Estimates, from a fitted model

Table. ML-estimated volume per atom [Å^3].
GeYbZn, 20
Nd2Ni12P7, 12.9
P4/mmm Hg2NTi, 16.0
Ag16AlCl12F24LiO4, 17.1
Ge2Ni2Tm, 15.7
BaGa2Te4, 35
Cr2CuO8Sc, 13.0
Ho2Be2GeO7, 10.9